Within ML-r²SCAN, orthorhombic La1 Rh1 Sr1 in #62 is found to have a T_D derived from the average phonon frequency of 165 K.